Surrogate-model predictions for materials that may not exist (not first-principles results)

cubic Ge(100) with an orthorhombic PtGeSe(010) overlayer
functional: ML-r²SCAN+rVV10 with HSE06 band edges
electron barrier from Ge into PtGeSe: -0.45 eV

FeNaNd2O6 (space group P2_1)
functional: ML-DFT (r2SCAN)
electronic polarizability: 17.4 Å³ per formula unit

Se2TlTm (space group R-3m)
functional: ML-r²SCAN+rVV10 and r²SCAN
total intensity of the IR-active modes: 991 km/mol

LaTe2Tl (space group R-3m)
functional: ML-r²SCAN+rVV10
minimal lattice thermal conductivity (k_min): 0.306 W/m·K